ML estimates for possibly hypothetical materials (not calculations)

ML-r2SCAN run on Nd2Te4O11 (space group C2/c), at 300 K finished: lattice thermal conductivity κ_pure of isotopically pure material = 2.02 W/(m·K)